Within ML-DFT-r2SCAN, Sr4Nb2MoO12 [R3m] is found to have a pressure coefficient of the band gap dE_g/dP of 4 meV/GPa.